Surrogate-model predictions

At the ML-predicted r2SCAN+rVV10 level, hexagonal Ru(10-10) grown on fcc Cu(100) shows a work of separation of 3.9 J/m^2.
According to ML-predicted r2SCAN+rVV10, hexagonal Y5Ge3(0001) grown on cubic FeNi3(111) has a work of separation of 3 J/m^2.